Estimates, from a fitted model

Each compound, then its ML-estimated elastic constant c44 [GPa]
SrLiF3, 50
LaTlS2, 21.1
Cd0.6Hg0.4S, 14.8
Mn2Cu3Ni, 77
Cr2O8Zr, 33.9
Fe0.5Mn0.5, 140
RbHfZn13, 40.5
W0.3Y0.7, 31.4
Rb6Na2MnW6H24O36, 13.0
Zn3Ge, 22.3
Fe0.99Mg0.01PO3 (space group R-3c), 48.0
Na0.92Rb0.08Br (space group Fm-3m), 9.1
Be12Ru, 145
CaF3K, 20.5